Machine-learning estimates, not calculations

ML-predicted HSE06 predicts that Hf substituting for Al beside substitutional As on the Al sublattice in wurtzite AlN has an energy released by the reaction As_Al(-2) + Hf_Al(-1) → As_Al–Hf_Al(-3) of 1.58 eV.

estimated HSE06 predicts that the nearest-neighbour configuration of O occupying one C site and interstitial Li in diamond has a binding energy (positive if they attract) (Fermi level at the conduction band's bottom) of 4.94 eV.

estimated HSE06 gives F on O's site next to La on Hf's site in polar orthorhombic HfO2 (remark: shallow levels aren't counted) a transition level above valence band (+2/+1) of 0.42 eV.

estimated HSE06 predicts that a nearest-neighbor pair of an extra, interstitial Cl atom and a V_Ge vacancy in tetragonal GeO2 has a pair binding energy for a Fermi level at mid-gap of 4.08 eV.

ML-estimated HSE06 gives a nearest-neighbor pair of interstitial F and a S_O substitution in α-quartz SiO2 (space group P3221) a binding energy associated with S_O(0) + F_i(-1) → S_O–F_i(-1) of 0.57 eV.

ML-estimated HSE06 predicts that Ca on Be's site next to Sc on Be's site in wurtzite BeO (space group P63mc) has a complex binding energy for total charge -3 of 0.88 eV.

ML-predicted hybrid DFT (HSE06) gives silver on a lattice site adjacent to interstitial vanadium in silicon (remark: shallow levels aren't counted) an acceptor ionization energy (0/−) of 0.92 eV.

ML-estimated HSE06 gives arsenic substituting for oxygen paired with a Ni_i interstitial in monoclinic Ga2O3 (remark: shallow levels aren't counted) a depth of the +1/0 level below the CBM of 1.24 eV.

estimated HSE06 gives Sc substituting for Zn in the first coordination shell of Sn on the In sublattice in InGaZnO4 (space group P2/m) (an ordered alloy) a binding energy (positive if they attract) (Sc_Zn(+1) + Sn_In(+1) → Sc_Zn–Sn_In(+2)) of -0.27 eV.

surrogate HSE06 gives the Cl_N-La_B pair in h-BN a neutral binding energy of 1.95 eV.

ML-predicted HSE06 predicts that a nearest-neighbor pair of tungsten replacing a gallium atom and arsenic replacing a nitrogen atom in wurtzite GaN (space group P63mc) (remark: shallow levels aren't counted) has a thermodynamic charge transition level (+1/0) from the valence band of 2.81 eV.

ML-estimated HSE06 predicts that beryllium on the zirconium site next to an yttrium atom occupying a zirconium site in Hf0.5Zr0.5O2 in hafnia's polar orthorhombic form, with Hf and Zr in alternate (001) planes (remark: shallow levels aren't counted) has an energy of the 0/-1 transition below the conduction band bottom of 4.59 eV.

ML-HSE06 gives Na at a Ga site next to Si on the As site in zinc-blende GaAs a fixed-charge binding energy (q = +1) of 0.69 eV.

estimated HSE06 predicts that the nearest-neighbour pair of the F interstitial and substitutional Zr on the Al site in α-Al2O3 (space group R-3c) has a binding energy (attraction positive) for Zr_Al(0) + F_i(-1) → Zr_Al–F_i(-1) of 0.75 eV.

ML-predicted HSE06 predicts that P on F's site next to interstitial Cu in fluorite CaF2 (remark: shallow levels aren't counted) has a transition level below conduction band (+6/+5) of 7.45 eV.

ML-predicted HSE06 gives a single Cu atom replacing In next to Nb on the In sublattice in bixbyite In2O3 a binding energy for E_F pinned at mid-gap of 1.31 eV.

ML-predicted r2SCAN predicts that Sn_C bound to a nearest-neighbour C vacancy in the -2 charge state in 4H-SiC has a rate-limiting migration barrier of 4.61 eV.

estimated HSE06 gives yttrium at a boron site beside oxygen in place of one arsenic atom in cubic BAs a binding energy in the neutral charge state of 1.89 eV.

surrogate HSE06 predicts that the Be_Si-Be_Si pair in sinoite (Si2N2O) has a binding energy evaluated at the valence band's top of 1.41 eV.

surrogate HSE06 gives K at a site normally held by Sn immediately neighbouring Si occupying one O site in alpha-SnO (space group P4/nmm) a binding energy of the neutral pair of 0.89 eV.

ML-HSE06 predicts that Se on S's site next to Si on Mo's site in bulk 2H-MoS2 has an energy lowering upon pairing, Se_S(0) + Si_Mo(-1) → Se_S–Si_Mo(-1) of 0 eV.

ML-estimated HSE06 predicts that Ba replacing a Zr atom paired with Cl on the O site in monoclinic ZrO2 (space group P21/c) has an association energy for Ba_Zr(0) + Cl_O(+1) → Ba_Zr–Cl_O(+1) of 0.87 eV.

ML-estimated HSE06 predicts that an extra Cr atom between lattice sites paired with the As_Ge substitutional defect at nearest-neighbour distance in germanium has a reaction energy gain for As_Ge(+1) + Cr_i(0) + e⁻ → As_Ge–Cr_i(0) of 0.26 eV.

ML-estimated r2SCAN predicts that the +1 state of O-site I with an adjacent O vacancy in rutile SnO2 has a migration energy of 3.21 eV.